ML-r2SCAN predicts that Pt$_2$TaSc (space group No. 123) has a density of states at the Fermi energy including spin-orbit interaction of 0.68 per eV per atom. ML-r2SCAN+rVV10 with HSE06 band edges predicts that Fm-3m HfO2(111) on Pm-3m BaZrO3(100) has a barrier height for electrons going from BaZrO$_3$ to HfO$_2$ of 0.55 eV. ML-r2SCAN gives Ba4CaYW4N12 (space group Cmmm) a formation enthalpy with spin-orbit coupling of -1.09 eV atom⁻¹. ML-r2SCAN+U predicts that Ca7VFe6O24 (space group Pm-3m) has a reflectance at 633 nm of 25.3 %.